Machine-learning estimates, not calculations

When Fm-3m TaN (100) on top of P4_12_12 SiO2 (100) is calculated with ML-estimated r²SCAN+rVV10 (remark: this method failed a lab check: work of separation), the work of interfacial separation is 2.39 J m-2.